Estimates from a network trained on simulations for known or invented materials.

Task: estimate the ML-r2SCAN+rVV10 with HSE06 band edges result for F-43m InAs(110) on P-4m2 AlGaAs2(100) [zincblende (110)].
Answer: valence offset (film less substrate) 0.2 eV